Machine-learned estimates follow: all values approximate what the named method would give, and none is a calculation or measurement. Some random noise has been added.

For the C-on-Ge substitution at the junction of PtAl2 (relaxed from COD 9009032) and Ge(001) (remark: an idealized interface), the interfacial dopant segregation energy at the ML-estimated r2SCAN level of theory is -0.39 eV.
As for Cu(111) on TiO2-ended SrTiO3(001) (cubic perovskite structure) with Al at 2/3 monolayer coverage where the two meet (remark: not checked against measurements), the work of adhesion (energy per area to part the interface into relaxed surfaces, leaving the impurity where the energy is lower) with ML-estimated r2SCAN comes out at 1.2 J/m².
For Co2Si-type Ni2Si(100) covered first with N at 8.7 atoms per nm² and then with Cr(110) (remark: this method has passed no lab check, and failed one on pairs that react), we find the ML-estimated r2SCAN+rVV10 impurity-modified work of separation to be about 2.35 J/m2.
The ML-estimated r2SCAN+rVV10 number for the relaxed interfacial work of separation of an overlayer of Au(001) on MgO(001) (rock salt structure) with an amount of S equivalent to 1/2 ML at the buried interface (remark: this method failed a lab check: a work of adhesion's change between two substrates) is 0.8 J/m2.
Entry for the Al_i defect and the Pd_i defect in adjacent positions in the Ge (Fd-3m) lattice: ML-estimated HSE06 defect binding energy (pair and separate parts all uncharged, positive means bound) = 1.4 eV.
ML-estimated HSE06 | one P atom in place of a host As atom with the H_i defect as its nearest neighbour in GaAs (F-43m) | neutral-pair binding energy (positive when the pair is more stable than its separate neutral parts) | about 0.6 eV
This section concerns a dopant-vacancy complex of composition SnB3V in germanium, whose vacancy-dopant cluster binding energy (amount by which the neutral cluster lies below all its isolated neutral parts) in ML-estimated HSE06 is 1.1 eV.
Evaluating the work of adhesion (energy per area to part the interface into relaxed surfaces, leaving the impurity where the energy is lower) for the interface between Pb(111) and B-ended ZrB2(0001) (aluminium diboride structure) containing 7.7 S atoms per square nanometre (remark: this method has passed no lab check, and failed one on pairs that react) with ML-estimated r2SCAN+rVV10 gives about 1.2 J/m².
Entry for a layer of Ir(001) on a substrate of ruthenium diboride-type RuB2(110) with 4.6 O atoms per square nanometre sandwiched between them (remark: this method has passed no lab check, and failed one on pairs that react): ML-estimated r2SCAN+rVV10 film-substrate work of separation (including relaxation, with the impurity remaining on the surface where it is more stable) = 2.0 J/m².
[ML-estimated r2SCAN] The relaxed work of separation (impurity left on the energetically preferred surface) for an overlayer of Nb(110) on ZrO2(101) (tetragonal zirconia structure) with an amount of F equivalent to 0.33 ML at the buried interface (remark: not checked against measurements) is 1.0 J/m2.
For an overlayer of W(110) on TaN-ended Ta2N(10-11) (ε-Fe2N structure) with O at an areal density of 3.5 nm^-2 at the buried interface (remark: not checked against measurements), we find the ML-estimated r2SCAN interfacial work of separation (both surfaces relaxed, impurity retained by the one that binds it more strongly) to be 2.42 J/m2.
For the relaxed adhesion energy (work per area to split the interface, minimized over which surface keeps the impurity) for the Ag(001)/polar orthorhombic hafnia-type HfO2(210) interface after the addition of 4.4e14 atoms/cm² of S (remark: this method failed a lab check: a work of adhesion's change between two substrates), the ML-estimated r2SCAN+rVV10 value is about 0.8 J/m².
The work of separation that ML-estimated r2SCAN assigns to Pb(111) bonded to V-ended V2AlC(0001) (211 MAX structure) with 3.2 atoms/nm² of Cl in between (remark: not checked against measurements) is 1.2 J/m².
The ML-estimated HSE06 result for the neutral-pair binding energy (positive when the pair is more stable than its separate neutral parts) of an interstitial Pt atom next to Ta on the Ge sublattice in SiGe is 2.6 eV.
Note that the ML-estimated r2SCAN best-site segregation energy for the Zn_i defect placed at the V-on-Si(110) interface (remark: an idealized interface) is -1.3 eV.
Here the binding energy for substitutional Al on the Sc site as a nearest neighbour of one Cl atom in an interstitial position in Sc2O3 (remark: all defects neutral) is given by ML-estimated HSE06 as 1.3 eV.
Checked the ML-estimated r2SCAN solute segregation energy (energy with the dopant at its preferred interface site less that with it in the semiconductor) for interstitial Zn sitting between the amorphous Ta0.8Zr0.2O2.4 film and the SiGe3(001) surface (remark: an idealized interface; a learned potential made the glass) and got about -2.4 eV.
Evaluating the trap binding energy (last interstitial only, all species neutral, positive if trapped) for the O_i defect held at the dopant-decorated vacancy P4V in silicon with ML-estimated HSE06 gives -0.12 eV.
